Surrogate-model predictions

P42/mnm Ti2N(210) on Pm-3m PrHg(110) by ML-predicted r²SCAN+rVV10 -> interfacial work of separation 2.28 J m⁻²
Pt2B(0001) (P63/mmc) covered by pentatitanium trisilicide (0001) (P63/mcm) by ML-predicted r²SCAN+rVV10 -> interfacial work of separation 4.35 J m⁻²
MnP-structured palladium monosilicide (111)–calcium(111) interface by ML-predicted r²SCAN+rVV10 (remark: this method has passed no lab check, and failed one on pairs that react) -> interfacial work of separation 2.39 J m⁻²
zirconia(111) (Fm-3m) covered by palladium tetrafluoride (100) (Fdd2) by ML-predicted r²SCAN+rVV10 -> interfacial work of separation 1.71 J m⁻²
NaMgAs(001) (P4/nmm) covered by TiW(100) (Fd-3m) [bcc (100)] by ML-predicted r²SCAN+rVV10 (remark: this method failed a lab check: work of separation) -> interfacial work of separation 0.8 J m⁻²
terbium(10-10) (P63/mmc) covered by strontium(0001) (P63/mmc) by ML-predicted r²SCAN+rVV10 -> interfacial work of separation 1.16 J m⁻²
KPrS2(10-14) (R-3m) covered by cobalt(110) (Fm-3m) by ML-predicted r²SCAN+rVV10 (remark: this method failed a lab check: work of separation) -> interfacial work of separation 1.31 J m⁻²
P63mc PbI2(0001) [4H polytype] on R-3m NiCl2(0001) by ML-predicted r²SCAN+rVV10 -> interfacial work of separation 0.18 J m⁻²
Pm-3m CoGa(110) on P6/mmm MgB2(10-11) by ML-predicted r²SCAN+rVV10 -> interfacial work of separation 2.63 J m⁻²
niobium nitride (10-12) (P-6m2) covered by Nb6C5(11-1) (C2/m) by ML-predicted r²SCAN+rVV10 -> interfacial work of separation 3.73 J m⁻²
magnesium tetraboride (001) (Pnma) covered by indium(101) (I4/mmm) by ML-predicted r²SCAN+rVV10 (remark: this method failed a lab check: work of separation) -> interfacial work of separation 1.49 J m⁻²
P-62m Pd2Ge(10-10) on P-3m1 Nd2O2S(0001) by ML-predicted r²SCAN+rVV10 (remark: this method failed a lab check: work of separation) -> interfacial work of separation 1.11 J m⁻²
Cmcm LaRh(111) on Cmcm HfGe2(010) by ML-predicted r²SCAN+rVV10 -> interfacial work of separation 2.63 J m⁻²
silicon nitride (10-10) (P31c) covered by TbMg(110) (Pm-3m) by ML-predicted r²SCAN+rVV10 (remark: this method failed a lab check: work of separation) -> interfacial work of separation 3.17 J m⁻²
Pmmn Ag3Sn(001) on I41/amd ZrSiO4(110) by ML-predicted r²SCAN+rVV10 (remark: this method failed a lab check: work of separation) -> interfacial work of separation 0.46 J m⁻²
P63/mmc Sr(10-10) on Fm-3m ScSb(100) by ML-predicted r²SCAN+rVV10 -> interfacial work of separation 1.16 J m⁻²
sodium antimonide (10-10) (P63/mmc) covered by aluminum nitride (0001)A (P63mc) by ML-predicted r²SCAN+rVV10 -> interfacial work of separation 1.13 J m⁻²
yttrium disilicide (001) (I41/amd) covered by Co2MnGe(110) (Fm-3m) by ML-predicted r²SCAN+rVV10 -> interfacial work of separation 3.46 J m⁻²
rhenium(10-10) (P63/mmc) covered by La10Si8O3(10-10) (P6/mmm) by ML-predicted r²SCAN+rVV10 -> interfacial work of separation 3.51 J m⁻²
barium chloride (001) (Pnma) covered by indium tantalate (010) (P2/c) by ML-predicted r²SCAN+rVV10 -> interfacial work of separation 0.67 J m⁻²
tantalum dioxide (101) (P42/mnm) covered by aluminum(110) (Fm-3m) by ML-predicted r²SCAN+rVV10 -> interfacial work of separation 1.76 J m⁻²
zirconium silicon sulfide (001) (P4/nmm) covered by Zr5Te4(100) (I4/m) by ML-predicted r²SCAN+rVV10 -> interfacial work of separation 0.42 J m⁻²
P63/mmc Ti2InN(0001) on P-3m1 ZrTe2(0001) by ML-predicted r²SCAN+rVV10 -> interfacial work of separation 1.96 J m⁻²
I-42d CuInSe2(101) on Fm-3m NaCl(100) by ML-predicted r²SCAN+rVV10 -> interfacial work of separation 0.19 J m⁻²
zinc sulfide (110) (F-43m) covered by tantalum nitride (10-10) (P-62m) by ML-predicted r²SCAN+rVV10 (remark: this method failed a lab check: work of separation) -> interfacial work of separation 2.39 J m⁻²
hafnium oxide (101) (P42/nmc) covered by indium monoselenide (0001) (P-6m2) by ML-predicted r²SCAN+rVV10 -> interfacial work of separation 0.29 J m⁻²
platinum manganese (110) (P4/mmm) covered by CoSn(10-10) (P6/mmm) by ML-predicted r²SCAN+rVV10 -> interfacial work of separation 3.56 J m⁻²
gallium(001) (Cmce) covered by ditantalum nitride (0001) (P-31m) by ML-predicted r²SCAN+rVV10 -> interfacial work of separation 3.62 J m⁻²
silicon carbide (110) (F-43m) covered by titanium aluminum carbide 312 (0001) (P63/mmc) by ML-predicted r²SCAN+rVV10 (remark: this method failed a lab check: work of separation) -> interfacial work of separation 4.53 J m⁻²
gold(111) (Fm-3m) covered by vanadium aluminum carbide (0001) (P63/mmc) by ML-predicted r²SCAN+rVV10 -> interfacial work of separation 4.41 J m⁻²
lanthanum indate (100) (Pnma) covered by Pd3Te2(010) (Cmcm) by ML-predicted r²SCAN+rVV10 (remark: this method failed a lab check: work of separation) -> interfacial work of separation 1.05 J m⁻²
Fm-3m PbSe(111) on Fm-3m NaI(100) by ML-predicted r²SCAN+rVV10 -> interfacial work of separation 0.22 J m⁻²